Sr2Dy2Sc2O7S in Cmmm; ML-r²SCAN; clamped-ion permittivity ε_∞ computed with the r2SCAN functional: 4.27
LiZnAgSnS4 in P1; ML-HSE; optical permittivity ε_opt: 5.17
InSb15O24 in Pm; ML-r²SCAN; clamped-ion permittivity ε_∞ computed with the r2SCAN functional: 4.91
TaNb4GaSe5O9 in I-4; ML-HSE; optical permittivity ε_opt: 7.33
SrNdCuO3 in Pnma; ML-r²SCAN; clamped-ion permittivity ε_∞ computed with the r2SCAN functional: 4.42
RbSbClF3 in P-1; ML-HSE; optical permittivity ε_opt: 2.59
NaZnAs in P4/nmm; ML-r²SCAN and HSE06; optical permittivity ε_opt: 8.8
Cs8Sr3SnCl16 in C2/m; ML-r²SCAN; clamped-ion permittivity ε_∞ computed with the r2SCAN functional: 2.57
TiGeTe3 in R-3; ML-r²SCAN+rVV10 and PBEsol+U; optical permittivity ε_opt: 22.2
Mg2GaSbP4 in Pmn2_1; ML-r²SCAN; clamped-ion permittivity ε_∞ computed with the r2SCAN functional: 8.02
Ag2BeSnS4 in I-4; ML-r²SCAN; clamped-ion permittivity ε_∞ computed with the r2SCAN functional: 6.66
Nb9O21(PO4) in I-4; ML-r²SCAN; clamped-ion permittivity ε_∞ computed with the r2SCAN functional: 5.03